Predictions of a model fitted to DFT (not calculations)

Crystal & Space group & System & Method & Remark & Result \\
\hline
BeGaSiO$_{4}$(OH) & P2$_{1}$/c & - & ML-HSE06 hybrid DFT & - & electronic permittivity 2.88 \\
Al3Sc(111) on LiTaO3(11−20) (lithium niobate structure) & - & - & ML-r²SCAN+rVV10 & this method failed a lab check & work of separation 1.46 J/m² \\
ScRuRhAl & F-43m & - & ML-r2SCAN meta-GGA & - & shear modulus 84 GPa \\
Ge$_{46}$Sb$_{54}$ glass & - & - & ML-r2SCAN meta-GGA & a learned potential made the glass & static dielectric constant 30.8 \\
In$_{0.8125}$Al$_{0.1875}$As$_{0.5}$P$_{0.5}$/In$_{0.1875}$Al$_{0.3125}$Ga$_{0.5}$As heterojunction on a (110) Zn$_{0.3125}$Cd$_{0.6875}$Se substrate & - & - & ML-HSE06 + SOC & this method failed a lab check & electron barrier from the first layer into the second -0.03 eV \\
In0.9375Ga0.0625As0.75P0.25/In0.875Al0.125As0.6875P0.3125 on In0.5625Al0.4375As(001) & - & - & ML-HSE06 + SOC & this method failed a lab check & electron barrier from the first layer into the second 0.20 eV \\
monolayer BiOCl on Cd(0001) & - & - & ML-r²SCAN+rVV10 & - & unrelaxed work of separation 0.31 J/m² \\
β-Al$_{0.25}$In$_{0.25}$Ga$_{1.5}$O$_{3}$/β-Ga$_{0.5}$Al$_{1.5}$O$_{3}$ heterojunction on a (001) β-Al$_{1.5}$Ga$_{0.5}$O$_{3}$ substrate & - & - & an ML model of a dielectric-dependent hybrid + SOC & this method failed a lab check & electron barrier from the first layer into the second 1.49 eV \\
TiRhPd & C2/c & - & ML-r2SCAN meta-GGA & - & plasma frequency 3.33 eV \\
tetragonal ScVO$_{4}$(101)/rhombohedral NaTmS$_{2}$(10-14) junction & - & - & ML-r²SCAN+rVV10 with HSE06 band edges & 4f levels left out & valence offset (film less substrate) -2.61 eV \\
As$_{44}$Ge$_{10}$Si$_{46}$ glass & - & - & ML-r2SCAN meta-GGA & a learned potential made the glass & static dielectric constant 14.4 \\
Li12Hf9CoPd9W4 & I-4m2 & - & ML-r2SCAN meta-GGA & - & plasma frequency 2.47 eV \\
Zr$_{2}$Sc & Pm-3n & - & ML-r2SCAN meta-GGA & - & phonon-limited resistivity at 300 K 67 μΩ cm \\
Ho3CrB7 & Cmcm & (023) surface & ML-r2SCAN meta-GGA & - & work function 3.56 eV \\
In0.5Al0.0625Ga0.4375As/Al0.0625Ga0.9375As0.75Sb0.25 on InP(001) & - & - & ML-HSE06 + SOC & this method failed a lab check & hole barrier from the first layer into the second -0.30 eV \\
ordered SnTe$_{0.25}$Se$_{0.75}$ & R3m & single Sn ↔ Te site swap, charge: 0 & ML-r²SCAN+rVV10 & - & energy to exchange two nearby atoms 1.43 eV \\